Estimated by a model fitted to DFT

We ran estimated r2SCAN+rVV10 on trigonal MgO<sub>2</sub>H<sub>2</sub>(0001) on a rhombohedral AgScO<sub>2</sub>(0001) substrate and found that its separation work is 0.76 J/m2.

When orthorhombic Cu<sub>2</sub>GeTe<sub>3</sub>(101) on a face-centered cubic Rh(111) substrate is calculated with estimated r2SCAN+rVV10, the separation work is 2.45 J/m2.

We ran estimated r2SCAN+rVV10 on CsCl-type HoMg(100) on a face-centered cubic Au(111) substrate and found that its separation work is 3.26 J/m2.

We ran estimated r2SCAN+rVV10 on tetragonal ZrH<sub>2</sub>(101) on a rhombohedral MgAl<sub>2</sub>Se<sub>4</sub>(0001) substrate (remark: this method failed a lab check: work of separation) and found that its separation work is 0.3 J/m2.

We ran estimated r2SCAN+rVV10 on cubic Fe<sub>4</sub>N(100) on a tetragonal Zr<sub>2</sub>Ni(101) substrate and found that its separation work is 4.24 J/m2.

We ran estimated r2SCAN+rVV10 on Immm K2PtS2(001) on P21/m Zn3Mo2O9(10-2) and found that its separation work is 0.6 J/m2.

We ran estimated r2SCAN+rVV10 on rhombohedral HgIn(01-12) on a tetragonal Pt<sub>2</sub>Si(100) substrate and found that its separation work is 1.98 J/m2.

We ran estimated r2SCAN+rVV10 on MgCu2-type HfMo<sub>2</sub>(110) on a hexagonal BaAgP(10-10) substrate (remark: this method failed a lab check: work of separation) and found that its separation work is 2.28 J/m2.